Learned estimates of DFT results for known or invented materials (not calculations).

Q: What does ML-r²SCAN+rVV10 give for amorphous AlBNH (atomic ratio Al:B:N:H = 4:35:43:18, mass density 1.649 g cm⁻³) (remark: a learned potential made the glass)?
A: The E_form is -0.89 eV atom⁻¹.

Q: What does ML-r²SCAN give for TiTa₂As₄F in Pnma?
A: The ρ(300 K) is 88 uOhm cm.